Calculated results with some random noise added

| Formula | Space group | System | Functional | Migration barrier height along [0 0 1] [eV] |
|---|---|---|---|---|
| Si3N4 | P63/m | As migration by the interstitial mechanism, β-phase, charge +1 | approximate DFT (r2SCAN) | 0.28 |